Properties predicted by machine learning

YScSe$_{3}$ in Pnma by ML-r²SCAN+rVV10 => energy offset between the first and second valence bands 0.12 eV
Pm-3m LaPb3(110) on I4/mmm Ca2ZnN2(001) by ML-r²SCAN+rVV10 => shortest interatomic distance across the interface 2.4 Å